Properties predicted by machine learning.

| Compound | Symmetry | Theory | Elastic constant (C12) [GPa] |
|---|---|---|---|
| Nb10Mo12RuW | I4/mcm | ML-r2SCAN meta-GGA | 147 |